Estimates, from a fitted model

# ML-estimated formation enthalpy [eV/atom]; ML-estimated thermal conductivity κ [W/(cm K)]; ML-estimated linear thermal expansion coefficient [10⁻⁶/K]; ML-estimated volume modulus [GPa]
F6 K3 Rh1 is -2.61 0.0134 30 36.3
Au1 I1 S1 [P3m1, trigonal] is 0.02 0.0113 24 19.1
As1 Cr2 Tb1 is -0.64 0.0443 13 95
BiN7Sr3Zn6 is -0.42 0.0227 12 100
H2 I1 Na1 O1 is -1.20 0.0117 31 16.0
Ag1 Mn1 is 0.02 0.467 17 83
Cd3 N2 is 0.25 0.065 14 112
Au1 I3 is -0.06 0.0071 35 13.0
Mn17 O31 [P-4n2, tetragonal] is -1.85 0.108 7.5 174
Al3B is -0.07 1.16 16 102
NaClO2F2 [Cmcm] is -1.02 0.0116 44 18.0
Ag2 Fe1 Ge1 S4 is -0.42 0.0078 6.3 62
Er1 Na1 O1 S1 is -2.69 0.0395 15 70
Cr7 N3 is -0.42 0.096 10 262
Al1 Cl4 Rb1 [Pnma, orthorhombic] is -2.09 0.0076 33 10.9
SnSe1.8O0.2 is -0.50 0.0221 12 34.2
Br2 Si1 Zn3 is -0.62 0.0173 21 33.3
Ag5 Fe1 S4 is -0.25 0.00498 17 58
NaH₀.₅₆F₀.₄₄ is -1.46 0.0459 39 30.0
Al1 O12 Te3 Yb1 is -1.87 0.0352 7.5 100
Ta₃.₉Ge₀.₁ is -0.06 0.272 6.9 203
In1 O9 Sm1 W2 is -2.52 0.0209 7.3 105
Te2 Zr5 is -0.73 0.0230 10 105
As5 Se4 is -0.10 0.0124 27 18.2
O2 Sm1 is -3.27 0.0498 11 167
HgRh is 0.00 0.63 13 156
TbZn3 is -0.40 0.213 17 75
Fe4 Gd3 is -0.10 0.068 13 69
Au1 Cu2 F11 K4 is -2.26 0.0138 22 37.8
Al1 F1 O4 Si1 Sr1 is -3.55 0.0353 10 121
La₀.₈Ce₀.₂H₂.₉ is -0.63 0.0323 14 63
F4 Mg1 Rb2 [R-3, rhombohedral] is -3.39 0.0182 25 42.1